tetragonal Tm6Cu16In7 (space group I-42m) was studied in ML-r²SCAN, where its bulk elastic modulus equals 100 GPa.
Within ML-r²SCAN, cubic Ba2PbO4 (space group Fd-3m) is found to have a bulk elastic modulus of 79 GPa.
Within ML-r²SCAN, rhombohedral Li5ZnTl (space group R3m) is found to have a bulk elastic modulus of 25.7 GPa.
tetragonal NbPt3Al2 (space group P4/mmm) was studied in ML-r²SCAN, where its bulk elastic modulus equals 225 GPa.
Within ML-r²SCAN, Ba2CaWO6 (space group Fm-3m) is found to have a bulk elastic modulus of 125 GPa.
Within ML-r²SCAN, orthorhombic Ba2C2O (space group Pnma) is found to have a bulk elastic modulus of 44.2 GPa.
Within ML-r²SCAN, Pd2OGe (space group Pmmn) is found to have a bulk elastic modulus of 130 GPa.
Within ML-r²SCAN, orthorhombic Hf2Sc3Ti2Ge4 (space group Immm) is found to have a bulk elastic modulus of 112 GPa.
Within ML-r²SCAN, triclinic CuCd3Se4 (space group P-1) is found to have a bulk elastic modulus of 51.3 GPa.
orthorhombic WGe3 (space group Cmcm) was studied in ML-r2SCAN+rVV10, where its bulk elastic modulus equals 143 GPa.
Within ML-r²SCAN, monoclinic Na2AuSi (space group P2_1/m) is found to have a bulk elastic modulus of 33.9 GPa.
Within ML-r²SCAN, rhombohedral Hf6Zr6GaN3 (space group R-3m) is found to have a bulk elastic modulus of 139 GPa.
Within ML-r2SCAN+rVV10, monoclinic B2TeSe2 (space group P2_1) is found to have a bulk elastic modulus of 47.9 GPa.
CaCd4O5 (space group P3m1) was studied in ML-r²SCAN, where its bulk elastic modulus equals 101 GPa.
orthorhombic Lu3ScSe4 (space group Cmmm) was studied in ML-r2SCAN+rVV10, where its bulk elastic modulus equals 94 GPa.
orthorhombic TlScNi2O7 (space group Imma) was studied in ML-r2SCAN+U, where its bulk elastic modulus equals 207 GPa.
Within ML-r²SCAN, tetragonal SrMn2Co2GaCu2As (space group P4mm) is found to have a bulk elastic modulus of 84 GPa.
Within ML-r²SCAN, Fe2OsGa2Si3 (space group P-1) is found to have a bulk elastic modulus of 185 GPa.
Within ML-r²SCAN, tetragonal SrAl2GeO6 (space group P4_2/nmc) is found to have a bulk elastic modulus of 151 GPa.
Within ML-r²SCAN, triclinic MgWO4 (space group P-1) is found to have a bulk elastic modulus of 70 GPa.
trigonal Cu3Rb(SeS)(CO3) (space group P3m1) was studied in ML-r²SCAN, where its bulk elastic modulus equals 33.9 GPa.
triclinic LiAcW6Se6S2 (space group P1) was studied in ML-r2SCAN+rVV10, where its bulk elastic modulus equals 85 GPa.
Within ML-r²SCAN, Ni4P3S5 (space group R3) is found to have a bulk elastic modulus of 112 GPa.
orthorhombic Mg6GaBi (space group Fmmm) was studied in ML-r²SCAN, where its bulk elastic modulus equals 43.1 GPa.
Within ML-GGA-PBEsol, Bi3Au13Te2 (space group P6/mmm) is found to have a bulk elastic modulus of 103 GPa.
Within ML-r²SCAN, rhombohedral Cu3Ag3PbGe3Si6P12 (space group R3m) is found to have a bulk elastic modulus of 83 GPa.
orthorhombic KCuScS3 (space group Cmcm) was studied in ML-r2SCAN+rVV10, where its bulk elastic modulus equals 41.3 GPa.
Within ML-r²SCAN, orthorhombic HfGaRe2As2HO13 (space group Pmn2_1) is found to have a bulk elastic modulus of 49.2 GPa.
Within ML-r²SCAN, LaCuIn (space group P63/mmc) is found to have a bulk elastic modulus of 62 GPa.
Within ML-r²SCAN, orthorhombic La5Pt4Ge6 (space group Immm) is found to have a bulk elastic modulus of 97 GPa.
Within ML-r²SCAN, NaGdTaVO7 (space group P-1) is found to have a bulk elastic modulus of 87 GPa.
Within ML-r2SCAN+rVV10, Sn(OH)Br (space group P31) is found to have a bulk elastic modulus of 17.6 GPa.